Values estimated by a neural network

When Sr2YWO6 (C2/m) is calculated with ML-r2SCAN, the hole mass is 6.1 m_0.